Surrogate-model predictions (not simulated directly)

| compound | space group | system | method | formation energy [eV] |
|---|---|---|---|---|
| triclinic YMg3V4O12 | P1 | point defect Vac_O[0], oxygen chemical potential at its upper limit | ML-r2SCAN+U | 4.63 |